Formula; Symmetry; Theory; gap to the next-higher conduction band [eV]
orthorhombic potassium cobalt oxide (K2CoO3); Cmme; ML-DFT (r2SCAN); 0.06
trigonal Fr8SnHCl9; P-3m1; ML-r2SCAN+rVV10; 0.33
Ca2PoF8; Imm2; ML-DFT (r2SCAN); 0.73
monoclinic C32H32Bi2O4Zn; C2; ML-r2SCAN+rVV10; 0.05
orthorhombic Y7Np7Ti9Pb3O49; P222; ML-DFT (r2SCAN); 0.03
monoclinic C6H7SeS; Pc; ML-r2SCAN+rVV10; 0.00
triclinic potassium indium niobium chloride (KInNb3Cl9); P-1; ML-DFT (r2SCAN); 0.01
trigonal lithium cadmium gallium fluoride (LiCdGaF6); P-31c; ML-DFT (r2SCAN); 1.40
cubic Rb2LiAsF6; Fm-3m; ML-r2SCAN+rVV10; 0.43
orthorhombic Sr2PoF8; Imm2; ML-DFT (r2SCAN); 0.68
monoclinic VSb2OF13; Pc; ML-r2SCAN+rVV10; 0.01
tetragonal CuInGeTe4; I-4; ML-r2SCAN+rVV10; 0.91
Ba10Ag4Se2OF14; I4/mmm; ML-r2SCAN+rVV10; 0.25
Sn9H8Nb2O; P21; ML-r2SCAN+rVV10; 0.08
trigonal bismuth yttrium vanadium oxide (BiYV2O8); P-3m1; ML-DFT (r2SCAN); 0.12
orthorhombic cadmium palladium platinum oxide (CdPdPt2O6); Cmmm; ML-DFT (r2SCAN); 0.30
Rb3NdS3; C2/m; ML-r2SCAN+rVV10; 0.56
monoclinic lithium cadmium silver chloride (LiCd3AgCl8); C2/c; ML-r2SCAN+rVV10; 1.01
triclinic Sr11Ga2Se6SO28; P-1; ML-DFT (r2SCAN); 0.26
orthorhombic AsMoO4; Cmcm; ML-DFT (r2SCAN); 0.21
Cs2SrCdF6; Pnnm; ML-DFT (r2SCAN); 1.10
tetragonal C8H12O8Ge; P-42_1c; ML-r2SCAN+rVV10; 0.06
monoclinic lithium gallium aluminum oxide (Li2GaAlO4); Cm; ML-DFT (r2SCAN); 2.96
rhombohedral francium potassium protactinium bromide (Fr3K7PaBr15); R3; ML-r2SCAN+rVV10; 0.10